Within ML-r2SCAN, a solid solution of vanadium in nickel at a temperature of 750 K is found to have a free energy of segregation to grain boundaries of -0.18 eV.
Within ML-r2SCAN, a solid solution of lanthanum in titanium at a temperature of 650 K is found to have a free energy of segregation to grain boundaries of -0.43 eV.